| crystal | space group | functional | smallest intraband plasma frequency [eV] |
|---|---|---|---|
| La2Y22CuNi | C2/c | ML-r²SCAN | 1.0 |
| orthorhombic Zn2PtRu | Pmmn, No. 59 | ML-r²SCAN | 3.0 |
| tetragonal SnAlBa4 | P4/mmm, No. 123 | ML-r²SCAN | 0.8 |
| tetragonal Ga8MgBa2 | P4/mmm, No. 123 | ML-r²SCAN | 3.6 |
| orthorhombic AgP6Pt2Au | Immm, No. 71 | ML-r²SCAN | 1.2 |
| hexagonal BeNi3Ti2 | P6_3/mmc, No. 194 | ML-r²SCAN | 3.0 |
| rhombohedral Cu3Zn2Sc10Si5 | R-3m, No. 166 | ML-r²SCAN | 2.0 |
| orthorhombic Pt2SbSi | Pmmn, No. 59 | ML-r²SCAN | 5.2 |
| La2Mg2Ga3 | C2/m | ML-r²SCAN | 2.6 |
| trigonal MoMn2Ba3O9 | P-3m1, No. 164 | ML-r2SCAN+U | 0.5 |
| trigonal Ti6C5 | P3_112, No. 151 | ML-r²SCAN | 2.5 |
| V5GaB2 | I4/mcm | ML-r²SCAN | 2.2 |
| monoclinic In2RhCa3 | C2/c, No. 15 | ML-r²SCAN | 2.0 |
| orthorhombic In5Ag4Sr2 | Immm, No. 71 | ML-r²SCAN | 3.9 |
| Sr2IrRhPb4 | Amm2 | ML-r²SCAN | 2.9 |
| rhombohedral Sc8PSe3S4 | R-3m, No. 166 | ML-r²SCAN | 2.8 |
| Ba4SrMg5 | P4/mmm | ML-r²SCAN | 3.1 |
| HfTi2Cr4MoW2 | Pm | ML-r²SCAN | 2.4 |
| monoclinic CuZnMn2Y2La2 | C2, No. 5 | ML-r²SCAN | 1.4 |
| tetragonal RuLa3Ca | I4/m, No. 87 | ML-r²SCAN | 2.2 |
| tetragonal Dy2LiSi2 | P4/mbm, No. 127 | ML-r²SCAN | 2.4 |
| tetragonal Ag2Mg3Ge | P4/mmm, No. 123 | ML-r²SCAN | 6.8 |
| orthorhombic Sn2Au8Mg | Immm, No. 71 | ML-r²SCAN | 5.3 |
| tetragonal Al32Fe15 | P4/mmm, No. 123 | ML-r²SCAN | 0.9 |